Estimates for ideal, clean interfaces

| Crystal | Method | Remark | W_sep [J m⁻²] |
|---|---|---|---|
| C15 LuIr2(100)/orthorhombic scandium monosilicide (111) interface | ML-predicted r2SCAN+rVV10 | - | 3.64 |
| cubic cadmium fluoride (110)/rhombohedral Y6WO12(01-12) interface | ML-predicted r2SCAN+rVV10 | - | 1.73 |
| Ce(111) on YB2(10−11) (aluminium diboride structure) | ML-predicted r2SCAN+rVV10 | this method has passed no lab check, and failed one on pairs that react | 2.44 |
| orthorhombic YGe(010)/rhombohedral alumina(01-12) interface | ML-predicted r2SCAN+rVV10 | this method failed a lab check: work of separation | 1.11 |
| tetragonal Na2HgO2(110)/trigonal CaCd2Sb2(0001) interface | ML-predicted r2SCAN+rVV10 | - | 0.57 |
| rhombohedral scandium chloride (0001)/orthorhombic gold(III) oxide (100) interface | ML-predicted r2SCAN+rVV10 | - | 0.26 |
| cubic TbHg(100)/C49 zirconium disilicide (001) interface | ML-predicted r2SCAN+rVV10 | - | 2.84 |
| Cmcm LaRh(010) on P4/nmm LaOCl(001) | ML-predicted r2SCAN+rVV10 | this method failed a lab check: work of separation | 0.63 |
| Pm-3m TiRe(110) on Pmmn Cu3Al(100) | ML-predicted r2SCAN+rVV10 | - | 4.27 |
| orthorhombic Cu3Sn(001)/tetragonal molybdenum dioxide (100) interface | ML-predicted r2SCAN+rVV10 | - | 0.65 |
| scheelite calcium tungstate (001)/hexagonal boron nitride (0001) interface | ML-predicted r2SCAN+rVV10 | - | 0.34 |
| hexagonal vanadium aluminum carbide (0001)/trigonal silica(10-11) interface | ML-predicted r2SCAN+rVV10 | this method failed a lab check: work of separation | 3.32 |
| rhombohedral indium borate (10-11)/monoclinic scandium niobate (010) interface | ML-predicted r2SCAN+rVV10 | - | 1.35 |
| orthorhombic germanium selenide (100)/trigonal magnesium bromide (0001) interface | ML-predicted r2SCAN+rVV10 | - | 0.23 |
| indium monoselenide (0001) (P-6m2)/rhombohedral zirconium dichloride (0001) interface | ML-predicted r2SCAN+rVV10 | - | 0.23 |
| P-6m2 NbN(10-10) on Pm-3m TmTl(110) | ML-predicted r2SCAN+rVV10 | - | 2.46 |
| body-centered tetragonal indium(001)/orthorhombic platinum dioxide (010) interface | ML-predicted r2SCAN+rVV10 | this method failed a lab check: work of separation | 2.99 |
| B2 ErMg(111)/rock-salt sodium iodide (110) interface | ML-predicted r2SCAN+rVV10 | this method failed a lab check: work of separation | 0.66 |
| cubic vanadium nitride (100)/orthorhombic PdP2O6(010) interface | ML-predicted r2SCAN+rVV10 | this method failed a lab check: work of separation | 1.34 |
| cubic cesium lead chloride (100)/spinel cobalt(II,III) oxide (100) interface | ML-predicted r2SCAN+rVV10 | - | 1.15 |
| fcc gold(111)/orthorhombic Pd3B(001) interface | ML-predicted r2SCAN+rVV10 | - | 2.5 |
| I4/mcm Cr5B3(001) on Pm-3m ScPd3(100) | ML-predicted r2SCAN+rVV10 | - | 4.58 |
| C15 LuIr2(110)/eulytite-type bismuth germanate (110) interface | ML-predicted r2SCAN+rVV10 | this method failed a lab check: work of separation | 2.52 |
| hexagonal PtSn(10-10)/rhombohedral Ti5Al2C3(0001) interface | ML-predicted r2SCAN+rVV10 | - | 3.36 |
| hexagonal zinc(0001)/rhombohedral RbSmO2(10-11) interface | ML-predicted r2SCAN+rVV10 | this method failed a lab check: work of separation | 0.53 |
| tetragonal Ti3Ge(110)/CaCu5-type YCo5(10-10) interface | ML-predicted r2SCAN+rVV10 | - | 4.4 |
| β-W(111)/cubic rubidium telluride (111) interface | ML-predicted r2SCAN+rVV10 | this method failed a lab check: work of separation | 1 |
| Cu(111) on KCl(001) (rock salt structure) | ML-predicted r2SCAN+rVV10 | this method failed a lab check: a work of adhesion's change between two substrates | 0.37 |
| tetragonal zirconium silicon sulfide (001)/cubic Sr3SnO(110) interface | ML-predicted r2SCAN+rVV10 | - | 0.87 |
| hexagonal zirconium diboride (10-11)/cubic lanthanum monosulfide (100) interface | ML-predicted r2SCAN+rVV10 | - | 1.67 |
| hexagonal beryllium(0001)/cubic gallium arsenide (111)B interface | ML-predicted r2SCAN+rVV10 | this method failed a lab check: work of separation | 1.41 |
| Mg(0001) on IrO2(110) (rutile structure) | ML-predicted r2SCAN+rVV10 | this method has passed no lab check, and failed one on pairs that react | 3.58 |